Surrogate-model predictions

| formula | theory | remark | interfacial work of separation [J/m^2] |
|---|---|---|---|
| Pm-3m HoRh(100) on P-31m CaSb2O6(11-20) | ML-estimated r2SCAN+rVV10 | this method failed a lab check: work of separation | 4.1 |